| crystal | symmetry | functional | ρ·λ [×10⁻¹⁶ Ω m²] |
|---|---|---|---|
| orthorhombic Ca2 Ge2 Mg3 Sn1 | Amm2, no. 38 | ML-DFT (r2SCAN) | 47.1 |
| Ca3Ga2Ge2 | C2/m | ML-DFT (r2SCAN) | 27.7 |
| Er2Mg2InBiPd | P4/mmm | ML-DFT (r2SCAN) | 30.1 |
| orthorhombic Al1 Ca1 Ga4 | Pmma, no. 51 | ML-DFT (r2SCAN) | 14.6 |
| orthorhombic Au1 Cu3 In1 | Imma, no. 74 | ML-DFT (r2SCAN) | 10.6 |
| tetragonal Ga2 Nb1 Ti2 | P4/mbm, no. 127 | ML-DFT (r2SCAN) | 15.1 |
| La2Pd2Pt4Si | I4/mmm | ML-DFT (r2SCAN) | 20.2 |
| tetragonal As2 Cr2 Eu1 | I4/mmm, no. 139 | ML-DFT (r2SCAN) | 19.9 |
| tetragonal Ag4 Mg5 Rh1 | P4/mmm, no. 123 | ML-DFT (r2SCAN) | 11.8 |
| LaInGa2 | P4/mmm | ML-DFT (r2SCAN) | 12.3 |
| tetragonal Al4 Ba2 In1 Pt8 Sm2 | I4/m, no. 87 | ML-DFT (r2SCAN) | 21.4 |
| hexagonal Au3 Co3 In4 La1 | P6̄m2, no. 187 | ML-DFT (r2SCAN) | 28.6 |